Estimates, from a fitted model

ML-estimated lattice constant a [Å]
Zn0.39V2.61O4 (I4_1/amd, No. 141): 6.9
ReGe (P63/mmc): 4.28
BBiSe (P2_13, No. 198): 5.85
Nd1.95La0.05O3 (P-3m1, No. 164): 4.63
NiRbF6 (R-3, No. 148): 7.7
Ca3Mn1.3Ni0.7O6 (R-3c, No. 167): 9.0
TlTb3B (Pm-3m, No. 221): 4.67
KFe2S2 (I4/mmm, No. 139): 3.89